Approximate values: calculated results with some random noise added.

We consider phosphorus diffusing interstitially in garnet YAG (q=+5), for which the approximate HSE06 migration barrier (in all three dimensions) is 3.16 eV.
The approximate HSE06 + spin-orbit coupling value of the electron barrier from the first layer into the second for Al0.9375Ga0.0625As0.375Sb0.625/AlGaSb (62.5% Al) on a (001) In0.9375Al0.0625As substrate is 0.29 eV.
The entry for a pair made of gallium incorporated on the zirconium sublattice and niobium incorporated on the zirconium sublattice in monoclinic zirconia records the approximate HSE06 transition level below conduction band (0/-1) as about 0.78 eV.
The approximate r2SCAN+rVV10 with HSE06 band edges value of the conduction offset (film less substrate) for a trigonal GaPO4(0001)/rhombohedral NaBiO3(0001) heterostructure is about 4.71 eV.
The approximate r2SCAN+rVV10 with HSE06 band edges value of the electron barrier from the lower sheet into the upper for 1L-InOCl/1L-HfS2 is 0.45 eV.
System: CaZrO3/LaAl0.75Sc0.25O3 on a (001) PbTiO3 substrate (remark: this method failed a lab check: barrier for electrons); functional: approximate dielectric-dependent hybrid + spin-orbit coupling; electron barrier from the first layer into the second: 0.20 eV.
If approximate r2SCAN is used for HfPt on amorphous Al2O3 (remark: a learned potential made the glass), the resulting unrelaxed work of separation is about 3.29 J/m².
